Task: estimate the ML-r2SCAN+rVV10 result for C2H16B9N (P21).
Answer: hole mass 8 m₀

Q: What does ML-r²SCAN give for the (0001) surface plane of Mg14InBi (P-6m2)?
A: The surface energy γ is 0.5 J/m².

Q: What does ML-HSE06+SOC give for the gallium arsenide/In0.625Ga0.375As0.0625P0.9375 heterojunction (substrate: GaAs0.625P0.375(110)) (remark: this method failed a lab check)?
A: The conduction-band offset (In0.625Ga0.375As0.0625P0.9375 minus GaAs) is -0.1 eV.

Task: estimate the ML-r2SCAN+rVV10 result for Cu(001) on SiO2(001) (α-cristobalite structure) (remark: this method failed a lab check).
Answer: work of separation (WoS) 1.7 J/m²

Q: What does ML-HSE06+SOC give for AlSb/In0.9375Ga0.0625As0.5Sb0.5 on GaSb(001) (remark: this method failed a lab check)?
A: The conduction-band offset (In0.9375Ga0.0625As0.5Sb0.5 minus AlSb) is -1.1 eV.

Q: What does ML-r²SCAN give for the a-SiO2/a-HfO2 interface with In–Ag oxide interlayer (cation ratio 75:25) (remark: a learned potential made the glass; this method failed a lab check; the HfO2 is largely crystalline)?
A: The Vt shift is -0.48 V.

Task: estimate the ML-r2SCAN with HSE06 band edges result for GdSi2 on Ge(001) (remark: this method failed a lab check; 4f levels left out).
Answer: n-SBH 0.4 eV

Task: estimate the ML-r²SCAN result for Al dissolved in Au at 500 K.
Answer: free energy change per solute atom on segregation from the bulk to grain boundaries -0.3 eV

Q: What does ML-r2SCAN+rVV10 with HSE06 band edges give for a missing mercury atom in Ag2HgGeTe3S (Cm) (remark: further charges may be stable)?
A: The (0/-) charge transition level above the VBM is 0.1 eV.

Task: estimate the ML-r2SCAN+rVV10 result for Hf25Al8.6Y7.4O29.5N29.5 glass (remark: a learned potential made the glass).
Answer: dens. 7.9 g/cm³

Task: estimate the ML model of a dielectric-dependent hybrid+SOC result for the β-Al0.25In0.25Ga1.5O3/β-(Al0.75Ga0.25)2O3 heterojunction (substrate: β-Ga2O3(001)) (remark: this method failed a lab check).
Answer: conduction-band offset (β-Al1.5Ga0.5O3 minus β-Al0.25In0.25Ga1.5O3) 1.2 eV

Q: What does an ML model of a learned potential give for Si26.6Al4.8Ti1.7Mg1.4O65.4 glass?
A: The dens. is 2.3 g/cm³.